Estimates for ideal, clean interfaces

Compound & Functional & Remark & Work of separation W_sep [J/m2] \\
\hline
Fm-3m Pb (100) with a Pm-3m Ti3AlN (110) overlayer & ML-predicted r²SCAN+rVV10 & - & 2.5 \\
P3_121 Se (10-10) with a Pm-3m Pd3Sn (111) overlayer & ML-predicted r²SCAN+rVV10 & this method failed a lab check: work of separation & 1.2 \\
P4/mbm V3B2 (110) with a Fm-3m Pt (111) overlayer & ML-predicted r²SCAN+rVV10 & - & 6.2 \\
Pnma Ni2Si (001) with a P-3m1 Co2AlSi2 (0001) overlayer & ML-predicted r²SCAN+rVV10 & - & 3.2 \\
C2/m MgV2O6 (001) with a Fm-3m Ni (111) overlayer & ML-predicted r²SCAN+rVV10 & this method failed a lab check: work of separation & 1.3 \\
Ccce AuSn4 (110) with a Pnnm Pd2B (010) overlayer & ML-predicted r²SCAN+rVV10 & - & 2.1 \\
Pm-3m TmMg(100) on P63/mmc Ti2AlC(0001) & ML-predicted r²SCAN+rVV10 & - & 3 \\
P6/mmm TiB2 (10-11) with a P6_3/mmc Zr (0001) overlayer & ML-predicted r²SCAN+rVV10 & - & 4.5 \\
C2/m BaBiO3 (111) with a Pm-3m LiTl (110) overlayer & ML-predicted r²SCAN+rVV10 & this method failed a lab check: work of separation & 1.9 \\
F-43m BeS (100) with a R-3m PdCoO2 (01-15) overlayer & ML-predicted r²SCAN+rVV10 & this method failed a lab check: work of separation & 2.1 \\
P41212 Ti5Si4(100) on P63/mmc CaIn2P2(0001) & ML-predicted r²SCAN+rVV10 & this method failed a lab check: work of separation & 2.3 \\
Pnma NiSi(011) on Fm-3m Ag(111) & ML-predicted r²SCAN+rVV10 & - & 2.2 \\
R-3m CuAlO2 (01-12) with a R32 Ni3S2 (10-11) overlayer & ML-predicted r²SCAN+rVV10 & this method failed a lab check: work of separation & 0.8 \\
Sb (0001)/MgWO4 (010) (wolframite structure) interface & ML-predicted r²SCAN+rVV10 & this method failed a lab check: a work of adhesion's change between two substrates & 0.3 \\
P6_3/m Si3N4 (10-10) with a Pm-3m Ti3AlC (111) overlayer & ML-predicted r²SCAN+rVV10 & this method failed a lab check: work of separation & 3.5 \\
Fm-3m PbF2 (111) with a Pnma NdGaO3 (110) overlayer & ML-predicted r²SCAN+rVV10 & - & 1.1 \\
P63/mmc Pt2B(10-10) on Fd-3m ZnAl2O4(111) & ML-predicted r²SCAN+rVV10 & this method failed a lab check: work of separation & 3.2 \\
Pnma MgB4 (100) with a Cmc2_1 Si2N2O (010) overlayer & ML-predicted r²SCAN+rVV10 & - & 1.6 \\
P6/mmm ScB2 (0001) with an I4/mmm NbPd3 (001) overlayer & ML-predicted r²SCAN+rVV10 & - & 5.7 \\
P-3m1 TiTe2(0001) on C2/m TaTe2(20-1) & ML-predicted r²SCAN+rVV10 & - & 0.3 \\
P6_3/mcm Sc5Si3 (10-10) with a R32 Ni3S2 (01-12) overlayer & ML-predicted r²SCAN+rVV10 & - & 3.7 \\
C2/m Sc2Si2O7 (110) with a P4_2/mnm GeO2 (100) overlayer & ML-predicted r²SCAN+rVV10 & - & 0.4 \\
Fm-3m Pt (111) with a Fd-3m Bi2Ru2O7 (111) overlayer & ML-predicted r²SCAN+rVV10 & - & 2.1 \\
P-3m1 MgBr2 (0001) with a F-43m BP (111)B overlayer & ML-predicted r²SCAN+rVV10 & - & 0.2 \\